Surrogate-model predictions

[ML-estimated HSE06] theta-Al2O3, extra, interstitial beryllium atom next to a F_i interstitial (remark: shallow levels aren't counted): charge transition level (+1/-1) below the conduction band minimum = 0.98 eV